Approximate values from a learned model (not first-principles results).

Compound	Space group	Case	Functional	Remark	Result
MgF$_{2}$(100)/InGaSb$_{2}$(100) [zincblende (110)] heterojunction	-	-	ML-r2SCAN+rVV10 with HSE06 band edges	-	barrier height for holes going from MgF$_{2}$ to InGaSb$_{2}$ -6.82 eV
SrHf$_{x}$Ti$_{1-x}$O$_{3}$ (x = 0.25)/PbZr$_{x}$Ti$_{1-x}$O$_{3}$ (x = 0.5) interface, coherently strained to (001)-oriented KTa$_{0.75}$Nb$_{0.25}$O$_{3}$	-	-	an ML model of a dielectric-dependent hybrid+SOC	this method failed a lab check	barrier height for electrons going from SrHf$_{0.25}$Ti$_{0.75}$O$_{3}$ to PbZr$_{0.5}$Ti$_{0.5}$O$_{3}$ 0.43 eV
ScAl7AsP7	P-3m1	C on P's site	ML-HSE06	further charges may be stable	(0/1-) CTL above the VBM 0.06 eV
Y$_{3}$FeO$_{6}$(100) surface	Im$\bar{3}$m	from the bulk band edges	ML-r2SCAN+U	-	ionization energy 4.79 eV
amorphous aluminum gallium lanthanum oxide (Ga/(Al+Ga+La) = 0.2, La/(Al+Ga+La) = 0.16)	-	-	ML-r2SCAN+rVV10	a learned potential made the glass	mass density 4.17 g/cm3
a-Hf-Y-Al-O-N (cation ratio Hf:Y:Al = 53:28:19, N/(N+O) = 0.5)	-	-	ML-r2SCAN+rVV10	a learned potential made the glass	per-atom formation energy -2.64 eV per atom
ZnWN$_{2}$	P6$_{3}$/mmc	cobalt incorporated on the tungsten sublattice	ML-HSE06	further charges may be stable	(1+/0) CTL above the VBM 0.01 eV
amorphous Sb21Ga4Si5Se70	-	-	an ML model of a learned potential	-	mass density 4.71 g/cm3
Cu(O) alloy at 500 K	-	-	ML-r²SCAN	-	grain boundary segregation free energy -0.87 eV
MoMn$_{4}$C$_{2}$(131) surface	Cmcm	-	ML-r²SCAN	-	surface energy 1.97 J/m²
Sr$_{3}$Zn$_{3}$In$_{2}$	Cmcm	-	ML-r²SCAN	-	predicted energy band gap 0.00 eV
SrLi$_{3}$NbBi$_{2}$O$_{8}$	P4$_{2}$	chlorine incorporated on the oxygen sublattice, defect formation energy minimized over growth conditions	ML-r2SCAN with HSE06 band edges	further charges may be stable	energy of defect formation with the Fermi level at the gap centre 1.34 eV
In$_{0.5}$Ga$_{0.5}$As$_{0.9375}$Sb$_{0.0625}$/Zn$_{0.9375}$Mg$_{0.0625}$Se$_{0.0625}$Te$_{0.9375}$ interface, coherently strained to (001)-oriented InP	-	-	ML-HSE06+SOC	this method failed a lab check	barrier height for electrons going from In$_{0.5}$Ga$_{0.5}$As$_{0.9375}$Sb$_{0.0625}$ to Zn$_{0.9375}$Mg$_{0.0625}$Se$_{0.0625}$Te$_{0.9375}$ 1.31 eV
wurtz-kesterite Ag$_{2}$CdSnS$_{4}$	-	nitrogen incorporated on the sulfur sublattice	ML-HSE06	further charges may be stable	(0/1-) CTL above the VBM 0.68 eV
ZnO	P6$_{3}$mc	promethium incorporated on the zinc sublattice	ML-r2SCAN with HSE06 band edges	further charges may be stable; 4f levels left out	(1+/0) CTL above the VBM 2.45 eV
Sc$_{6}$Al$_{2}$In$_{5}$(001) surface	P$\bar{1}$	-	ML-RPBE	-	adsorption energy of OH calculated with the RPBE functional -1.56 eV